# Machine-learning estimates for real and hypothetical materials (not first-principles results)

InP/AlAsSb (37.5% Sb) heterostructure grown on Al$_{0.875}$Ga$_{0.125}$Sb(001); ML-HSE06+SOC (remark: this method failed a lab check); valence band lineup (InP measured from AlAs$_{0.625}$Sb$_{0.375}$): -0.3 eV
V$_4$NaN$_7$ (C2/c); ML-HSE; enthalpy of formation: -0.7 eV/atom
AlAsSb (12.5% Sb)/SiGe (3.125% Ge) heterostructure grown on GaAs(001); ML-HSE06+SOC (remark: this method failed a lab check); conduction band lineup (Si$_{0.96875}$Ge$_{0.03125}$ measured from AlAs$_{0.875}$Sb$_{0.125}$): -0.6 eV
Fe$_3$Sc$_5$Zr$_6$Y$_2$B$_{24}$ (R$\bar{3}$m); ML-GGA-PBEsol; bulk resistivity at room temperature: 25 micro-ohm cm
TiZn$_2$Te$_4$ (I$\bar{4}$); ML-r²SCAN+rVV10; bulk modulus B$_0$: 33 GPa
Mg$_8$Ga$_4$Sn$_3$SbPd$_{16}$ (C2); ML-r²SCAN; bulk modulus B$_0$: 121 GPa
SnCa$_2$O$_4$ (P$\bar{3}$); ML-r²SCAN; electronic contribution to the dielectric constant from r2SCAN: 3.5
C$_{16}$H$_{12}$F$_3$NO$_4$S (P$\bar{1}$); ML-r²SCAN+rVV10; predicted VBM–CBM gap: 3.1 eV
AgSc$_3$GeSe$_7$ (P6$_3$), T/K = 300; ML-r²SCAN+rVV10; isotope-pure lattice thermal conductivity (LTC): 1.1 W m⁻¹ K⁻¹
Ga$_2$Sr$_3$PO$_9$ (C2); ML-r²SCAN+U; shear elastic modulus: 46 GPa
bilayer CaHBr; ML-r²SCAN+rVV10 (remark: this method failed a lab check); reversible work of separation per unit interface area: 0.28 J/m²
Nb4AuIn9 (Cmmm); ML-GGA-PBEsol; bulk modulus B$_0$: 107 GPa
In$_{0.1875}$Al$_{0.125}$Ga$_{0.6875}$As/In$_{0.125}$Al$_{0.375}$Ga$_{0.5}$As heterostructure grown on GaAs(001); ML-HSE06+SOC (remark: this method failed a lab check); valence band lineup (In$_{0.1875}$Al$_{0.125}$Ga$_{0.6875}$As measured from In$_{0.125}$Al$_{0.375}$Ga$_{0.5}$As): 0.2 eV
ZrNi contact to AlGaN$_2$ (000$\bar{1}$); ML-r²SCAN with HSE06 band edges (remark: this method failed a lab check); φ$_{Bn}$: 1.6 eV
MgAu2GeO4 (I-42d), (110) surface; ML-r²SCAN; ionization energy: 6.0 eV
V$_3$Pd contact to ZnSe (001); ML-r²SCAN; specific interface energy γ$_i$: 0.9 J/m²
PaRhPd5 (Cm); ML-r²SCAN; shear elastic modulus: 59 GPa
Zn$_5$Y (P6/mmm); ML-r²SCAN; average linear thermal expansion coefficient at 300 K: 17 ppm/°C
Ga$_5$P$_3$Se$_3$ (Pmm2), Co dopant on a Ga site, in the growth environment that most promotes this defect; ML-r²SCAN with HSE06 band edges (remark: further charges may be stable); defect formation energy at mid-gap: 0.7 eV
non-crystalline Lu$_{0.58}$Nb$_{0.18}$Hf$_{0.14}$Sc$_{0.1}$O$_{1.75}$; ML-r²SCAN with HSE06's shift (remark: a learned potential made the glass; this method failed a lab check); predicted E$_g$ (Tauc): 4.5 eV
Sm$_{18}$H$_{10}$Cl$_4$ (I2$_1$2$_1$2$_1$); ML-r²SCAN+rVV10 (remark: 4f levels left out); predicted VBM–CBM gap: 0.0 eV
Mg14AgGa (P-3m1); ML-r²SCAN; predicted VBM–CBM gap: 0.0 eV
Mo (110) contact to 1L SnSe$_2$; ML-r²SCAN+rVV10 with HSE06 band edges (remark: this method failed a lab check); φ$_{Bn}$: 0.5 eV
Ba$_3$Si$_6$O$_{12}$N$_2$ (P$\bar{3}$); ML-HSE; electronic part of the relative permittivity (ε$_{el}$): 2.9
WPd gate electrode on amorphous HfO$_2$, with 7 interfacial O atoms per nm²; ML-r²SCAN (remark: a learned potential made the glass); work of separation with slabs frozen at the interface geometry: 2.4 J/m²
Fe (Fm$\bar{3}$m), As as a dilute alloying solute; ML-r²SCAN; enthalpy of solution from the pure element: 0.1 eV
Ga$_4$Cs$_4$Te$_3$S$_3$O$_2$ (P31m); ML-r²SCAN; enthalpy of formation: -1.2 eV/atom
Li impurity in HCP Co at T = 400 K; ML-r²SCAN; GB segregation free energy: -0.2 eV
Mo$_3$KSi$_6$O$_{17}$ (R32); ML-r²SCAN+U+rVV10; enthalpy of formation: -2.7 eV/atom
Tl4Si2Te5Se (P21), at 300 K; ML-r²SCAN+rVV10; isotope-pure lattice thermal conductivity (LTC): 0.25 W m⁻¹ K⁻¹
InAlP (37.5% In)/ZnSSe (25% Se) heterostructure grown on GaAs(110); ML-HSE06+SOC (remark: this method failed a lab check); valence band lineup (In$_{0.375}$Al$_{0.625}$P measured from ZnS$_{0.75}$Se$_{0.25}$): 0.5 eV
non-crystalline Al$_{0.37}$Sr$_{0.34}$Si$_{0.29}$O$_{1.48}$; ML-r²SCAN (remark: a learned potential made the glass); zero-frequency dielectric constant: 9